ML estimates for real and hypothetical materials

crystal; space group; theory; imaginary part of the dielectric constant at a wavelength of 633 nm
cubic InIrV2; F-43m; ML-r2SCAN; 26.5
MgRhAg; P3m1; ML-r2SCAN; 18.9
tetragonal CaPd2Sn3; I4/mmm; ML-r2SCAN; 15.2
hexagonal LiRe2; P6_3/mmc; ML-r2SCAN; 28.9
monoclinic In2Ir3Si2; C2/m; ML-r2SCAN; 14.2
Mg2OSi2; P4/mbm; ML-r2SCAN; 12.6
cubic Ag4BiO; F-43m; ML-r2SCAN; 14.9
Al2PdPt3Si4; P21/c; ML-r2SCAN; 14.8
orthorhombic In2Rh3SnY3; Amm2; ML-r2SCAN; 14.2
tetragonal Cu6Si2Sr; P4/mmm; ML-r2SCAN; 14.7
Ga2Fe6Cu4NiPd14; R3m; ML-r2SCAN; 22.0
trigonal Cu3LiPt5; P-31m; ML-r2SCAN; 17.3